These calculated values have been blurred a little, so none is exact

When Br migration by the interstitial mechanism in HfZrO4 (Pc) (ordered ferroelectric, charge +1) is calculated with approximate r2SCAN, the migration energy along [0 0 1] is 1.18 eV.

When an oxygen divacancy (Va_O–Va_O) in hafnia (#29) is calculated with approximate HSE06, the (2+/+) thermodynamic transition level above the valence band edge is 4.05 eV.

When a Fe–Li defect pair (Fe_Ga–Li_Ga) in wurtzite gallium(III) nitride is calculated with approximate HSE06, the association energy for Fe_Ga[0] + Li_Ga[2-] ⇌ (Fe_Ga–Li_Ga)[2-] (energy released on pairing) is -0.16 eV.